Values estimated by a neural network for known or invented materials (not first-principles results)

ML-r²SCAN+rVV10 run on amorphous Sb37B29Al18Ti16 oxide (remark: a learned potential made the glass) finished: Young's modulus E = 76 GPa
ML-r²SCAN run on Zr4Ti4Ga2Si7P7 (P31m) finished: unscreened plasma frequency = 2.90 eV
ML-r²SCAN+rVV10 with HSE06 band edges run on TiSi2 (010) [Cmcm]/half-Heusler ZrCoBi (110) Schottky contact (remark: this method failed a lab check) finished: n-type Schottky barrier height = 0.43 eV
ML-LDA run on NbGaSi (Cmcm) finished: shear modulus G = 117 GPa
ML-r²SCAN run on Nb4Mn5Al (1 1 2) surface (P4/mmm) finished: γ_surf = 2.17 J/m^2
ML-r²SCAN+rVV10 with HSE06 band edges run on monoclinic BiVO4 (11-1) with a trigonal CaZn2As2 (10-11) overlayer finished: Ev(film) - Ev(substrate) = 2.99 eV
ML-r²SCAN run on Na2PdSeS (1 1 0) surface (Cmc21) finished: ionization energy = 3.98 eV
ML-r²SCAN run on Ce (Pm-3n), dilute solid solution of strontium finished: dissolution energy from the elemental solute = 1.13 eV
ML-HSE06 with spin-orbit coupling where it matters, averaged at 300 K, over all directions run on Zn2AuTaO6 (P21/m) finished: average hole effective mass (HSE06) = 1.82 m_0
ML-r²SCAN run on NbPt5Al4 (Pmmm) finished: estimated VBM–CBM gap = 0.00 eV
ML-r²SCAN+rVV10 run on Zn2GeTe4 (I-4), (100) surface finished: γ_surf = 0.51 J/m^2
ML-r²SCAN run on RaLaFe2O5 (Pmma) finished: estimated VBM–CBM gap = 0.39 eV
ML-r²SCAN+rVV10 run on Bi4Ta3IO16 (C2/c) finished: effective mass of holes = 2.83 m_0
ML-r²SCAN run on Rh5Zn4Sn (P4/mmm) finished: unscreened plasma frequency = 5.14 eV
ML-r²SCAN with hybrid band edges run on amorphous Y2O5 on SiGe (remark: a learned potential made the glass; this method failed a lab check) finished: Ec(insulator) - Ec(semiconductor) = 2.05 eV
ML-r²SCAN+rVV10 run on amorphous 35.1Na2O-47.3SiO2-9.5WO3-8.1BaO (mol%) (remark: a learned potential made the glass) finished: material density = 3.19 g/cm3